Properties predicted by machine learning (not first-principles results)

ML-HSE06 hybrid DFT predicts that KGdZnTe3 (potassium gadolinium zinc telluride) [Cmcm] has a predicted electronic band gap of 2.08 eV.

ML-HSE06 hybrid DFT gives FeIn2NpO8 (iron indium neptunium oxide) [Cmmm] a predicted electronic band gap of 2.17 eV.

ML-HSE06 hybrid DFT gives CoP3O9 [P-1] a predicted electronic band gap of 3.10 eV.

ML-HSE06 hybrid DFT predicts that Fe8Os5Ir3Al31 intermetallic [Pmm2] has a predicted electronic band gap of 0.27 eV.

ML-HSE06 hybrid DFT gives Ag2AsSe3 [P-4n2] a predicted electronic band gap of 0.08 eV.

ML-HSE06 hybrid DFT gives Al6Bi4MnS20Zn4 [R-3m] a predicted electronic band gap of 2.00 eV.

ML-HSE06 hybrid DFT gives InLi2O8ScSi2 [Pnma] a predicted electronic band gap of 5.93 eV.

ML-HSE06 hybrid DFT gives GeMn5S12 [Cmmm] a predicted electronic band gap of 0.18 eV.